According to ML-r2SCAN meta-GGA, MgIn4Ni3Sn13 in Cmmm has a density of states at the Fermi energy of 0.409 per eV per atom.